Machine-learning estimates, not calculations

Task: estimate the ML-predicted hybrid DFT (HSE06) result for C on Al's site next to In on Al's site in α-Al2O3 in R-3c (remark: shallow levels aren't counted).
Answer: ε(0/-1) − Ev 4.93 eV

Task: estimate the surrogate hybrid DFT (HSE06) result for Crᵢ–V_{O} in hafnium dioxide in Pca2₁, No. 29 (remark: shallow levels aren't counted).
Answer: ε(0/-1) − Ev 4.95 eV

Task: estimate the estimated hybrid DFT (HSE06) result for Se_{C}–Al_{C} in 4H-carborundum in P6₃mc, No. 186 (remark: shallow levels aren't counted).
Answer: ε(0/-1) − Ev 2.91 eV